# Values estimated by a neural network for known or invented materials

We ran ML-r2SCAN on NbHgO3 (space group Amm2) (remark: without LO-TO splitting) and found that its highest-frequency Γ mode without LO–TO splitting is 851 cm^-1.